Estimated by a model fitted to DFT

crystal; theory; remark; work of separation [J/m²]
Fddd TiGe₂(010)/F4̄3m ScNiBi(110) interface; ML-predicted r2SCAN+rVV10; this method failed a lab check: work of separation; 2.03
Fm3̄m Ag(110)/C2/m Al₂O₃(100) interface; ML-predicted r2SCAN+rVV10; this method failed a lab check: work of separation; 0.58
Cu(001) on NaCl(110) (rock salt structure); ML-predicted r2SCAN+rVV10; this method failed a lab check: a work of adhesion's change between two substrates; 0.59
Fm3̄m VN(100)/P1̄ HfZrO₄(110) [baddeleyite (110)] interface; ML-predicted r2SCAN+rVV10; this method failed a lab check: work of separation; 1.52
Pm3̄n Nb₃Pt(111)/P6/mmm NbAu₂(101̄0) interface; ML-predicted r2SCAN+rVV10; -; 4.9
P6/mmm TiB₂(101̄2)/Pm3̄m CsAu(110) interface; ML-predicted r2SCAN+rVV10; this method failed a lab check: work of separation; 1.33
P63/mmc Re(10-11) on P-3m1 Ta2C(0001); ML-predicted r2SCAN+rVV10; -; 6.41
Fm3̄m AgBr(100)/Cmcm Sr₃Sn₂O₇(100) interface; ML-predicted r2SCAN+rVV10; -; 0.97